Rough figures, taken from calculations and perturbed at random

Calculations on the +2 state of Mn interstitial in HfO2 (monoclinic, unpaired electrons: 3) with approximate HSE06 (remark: If the spin changes on the way, to 5 unpaired electrons, the barrier in r2SCAN could be as low as 2.97 eV; If the spin changes on the way, to 5 unpaired electrons, the barrier in HSE06 could be as low as 2.69 eV) yield a kinetic barrier to long-range diffusion (along [1 0 1]) of 3.42 eV.
With approximate HSE06, we obtain for Cl on the O sublattice and substitutional Ta on the Zr site side by side in monoclinic ZrO2 a transition level above valence band (+1/0) of 4.38 eV.
With approximate HSE06, we obtain for one C atom in an interstitial position directly beside Bi substituting for Si in diamond cubic Si [Fd-3m] (remark: the host may rearrange around Bi_Si–C_i(0)) a ε(+1/0) above the valence band maximum of 0.35 eV.
With approximate HSE06, we obtain for N on O's site next to N on O's site in θ-Al2O3 [C2/m] a binding energy for all-neutral constituents of 1.71 eV.
With approximate HSE06, we obtain for a nearest-neighbor pair of Si replacing a N atom and Hf at a Si site in β-Si3N4 [P63/m] a binding energy of the 0 complex of 0.62 eV.
With approximate HSE06, we obtain for Li on Ga's site next to P on N's site in wurtzite GaN [P63mc] (remark: Li_Ga–P_N can rearrange into a lower defect) a E(-1/-2) − E_VBM of 2.13 eV.